Values estimated by a neural network for real and hypothetical materials (not calculations).

## In$_{0.6875}$Al$_{0.3125}$As$_{0.3125}$P$_{0.6875}$/Si$_{1-x}$Ge$_{x}$ (x = 0.875) heterostructure, strained to GaAs (001)
ML-HSE06 + SOC results
remark: this method failed a lab check
electron barrier from the first layer into the second: -0.1 eV

## Al$_{0.125}$Ga$_{0.875}$As$_{0.8125}$P$_{0.1875}$/In$_{0.375}$Al$_{0.5}$Ga$_{0.125}$P heterostructure, strained to GaP (110)
ML-HSE06 + SOC results
remark: this method failed a lab check
electron barrier from the first layer into the second: -0.3 eV

## InAs/In$_{x}$Al$_{1-x}$Sb (x = 0.75) heterostructure, strained to InAs (001)
ML-HSE06 + SOC results
remark: this method failed a lab check
electron barrier from the first layer into the second: 1.1 eV

## InSb/In$_{x}$Al$_{1-x}$Sb (x = 0.8125) heterostructure, strained to CdS$_{0.1875}$Te$_{0.8125}$ (110)
ML-HSE06 + SOC results
remark: this method failed a lab check
electron barrier from the first layer into the second: 0.2 eV

## InAs/In0.625Al0.375P0.6875Sb0.3125 on GaAs0.375Sb0.625(110)
ML-HSE06 + SOC results
remark: this method failed a lab check
electron barrier from the first layer into the second: 0.8 eV

## Hg0.375Cd0.125Mg0.5Te/CdTe on Hg0.5625Cd0.4375Te(001)
ML-HSE06 + SOC results
remark: this method failed a lab check
electron barrier from the first layer into the second: 0.1 eV

## Hg$_{x}$Zn$_{1-x}$S (x = 0.5625)/Al$_{x}$Ga$_{1-x}$As (x = 0.125) heterostructure, strained to GaAs$_{0.3125}$P$_{0.6875}$ (001)
ML-HSE06 + SOC results
remark: this method failed a lab check
electron barrier from the first layer into the second: 1.1 eV

## In0.375Ga0.625As0.8125P0.1875/Si0.125Ge0.875 on Al0.375Ga0.625As(110)
ML-HSE06 + SOC results
remark: this method failed a lab check
electron barrier from the first layer into the second: 0.1 eV

## Ge/Si$_{0.09375}$Ge$_{0.84375}$Sn$_{0.0625}$ heterostructure, strained to InP (001)
ML-HSE06 + SOC results
remark: this method failed a lab check
electron barrier from the first layer into the second: 0.0 eV

## GaAs/In0.6875Ga0.3125P on Ge(110)
ML-HSE06 + SOC results
remark: this method failed a lab check
electron barrier from the first layer into the second: 0.0 eV

## AlSb/Al$_{0.4375}$Ga$_{0.5625}$As$_{0.3125}$Sb$_{0.6875}$ heterostructure, strained to InAs (001)
ML-HSE06 + SOC results
remark: this method failed a lab check
electron barrier from the first layer into the second: -0.3 eV

## GaAs$_{1-x}$Sb$_{x}$ (x = 0.3125)/AlP heterostructure, strained to Al$_{0.625}$Ga$_{0.375}$As (001)
ML-HSE06 + SOC results
remark: this method failed a lab check
electron barrier from the first layer into the second: -0.4 eV

## Al$_{0.375}$Ga$_{0.625}$P$_{0.5}$Sb$_{0.5}$/InAs heterostructure, strained to GaAs (001)
ML-HSE06 + SOC results
remark: this method failed a lab check
electron barrier from the first layer into the second: -0.8 eV

## ZnSe/Al$_{0.25}$Ga$_{0.75}$As$_{0.5625}$Sb$_{0.4375}$ heterostructure, strained to In$_{0.25}$Ga$_{0.75}$As (001)
ML-HSE06 + SOC results
remark: this method failed a lab check
electron barrier from the first layer into the second: 0.2 eV

## ZnSe/In$_{0.4375}$Ga$_{0.5625}$As$_{0.4375}$Sb$_{0.5625}$ heterostructure, strained to GaSb (001)
ML-HSE06 + SOC results
remark: this method failed a lab check
electron barrier from the first layer into the second: -0.2 eV

## In$_{0.1875}$Ga$_{0.8125}$As$_{0.1875}$Sb$_{0.8125}$/In$_{0.0625}$Al$_{0.625}$Ga$_{0.3125}$As$_{0.4375}$Sb$_{0.5625}$ heterostructure, strained to InP (001)
ML-HSE06 + SOC results
remark: this method failed a lab check
electron barrier from the first layer into the second: 0.4 eV

## GaAs$_{1-x}$Sb$_{x}$ (x = 0.1875)/In$_{x}$Ga$_{1-x}$As (x = 0.4375) heterostructure, strained to InP (001)
ML-HSE06 + SOC results
remark: this method failed a lab check
electron barrier from the first layer into the second: -0.2 eV

## In$_{0.6875}$Ga$_{0.3125}$As$_{0.5625}$P$_{0.4375}$/In$_{x}$Al$_{1-x}$As (x = 0.25) heterostructure, strained to InP (001)
ML-HSE06 + SOC results
remark: this method failed a lab check
electron barrier from the first layer into the second: 0.7 eV

## In$_{0.1875}$Al$_{0.0625}$Ga$_{0.75}$N/CdO heterostructure, strained to ZnO (0001)
ML-HSE06 + SOC results
remark: this method failed a lab check
electron barrier from the first layer into the second: -1.1 eV

## Si$_{1-x}$Ge$_{x}$ (x = 0.78125)/Si$_{1-x}$Sn$_{x}$ (x = 0.03125) heterostructure, strained to Si$_{0.25}$Ge$_{0.75}$ (001)
ML-HSE06 + SOC results
remark: this method failed a lab check
electron barrier from the first layer into the second: -0.7 eV

## Al$_{0.1875}$Ga$_{0.8125}$As$_{0.8125}$P$_{0.1875}$/Si$_{1-x}$Ge$_{x}$ (x = 0.90625) heterostructure, strained to Ge (001)
ML-HSE06 + SOC results
remark: this method failed a lab check
electron barrier from the first layer into the second: -0.1 eV

## Si0.375Ge0.59375Sn0.03125/AlAs0.4375P0.4375Sb0.125 on Ge0.90625Sn0.09375(001)
ML-HSE06 + SOC results
remark: this method failed a lab check
electron barrier from the first layer into the second: 0.0 eV

## Si$_{0.75}$Ge$_{0.15625}$Sn$_{0.09375}$/Si$_{1-x}$Ge$_{x}$ (x = 0.5625) heterostructure, strained to GaAs (110)
ML-HSE06 + SOC results
remark: this method failed a lab check
electron barrier from the first layer into the second: 0.1 eV

## CdSe/Cd$_{x}$Mg$_{1-x}$Se (x = 0.5) heterostructure, strained to InAs (110)
ML-HSE06 + SOC results
remark: this method failed a lab check
electron barrier from the first layer into the second: 0.5 eV